Machine-learning estimates, not calculations

Formula	Method	Remark	Work of separation [J/m²]
Fm-3m TaC(100) on P63/mmc Dy(0001)	ML-estimated r2SCAN+rVV10	-	2.84
orthorhombic Ru₂Si(001) on a double perovskite Ca₃WO₆(010) substrate	ML-estimated r2SCAN+rVV10	this method failed a lab check: work of separation	1.84
Fd-3m ScNi2(110) on Im-3 IrAs3(110)	ML-estimated r2SCAN+rVV10	this method failed a lab check: work of separation	3.49
B2 PrHg(111) on a trigonal Rb₂PtC₂(112̄0) substrate	ML-estimated r2SCAN+rVV10	this method failed a lab check: work of separation	1.12
cubic NiAl(110) on a D8m V₅Si₃(110) substrate	ML-estimated r2SCAN+rVV10	-	3.78
orthorhombic Cs₂Se₃(110) on an orthorhombic RuGa₂(001) substrate	ML-estimated r2SCAN+rVV10	-	0.9
TiSi₂(111) (Fddd) on a rhombohedral NiS(022̄1) substrate	ML-estimated r2SCAN+rVV10	-	2.1
tetragonal NbP(103) on a hexagonal YGa₂(0001) substrate	ML-estimated r2SCAN+rVV10	-	2.87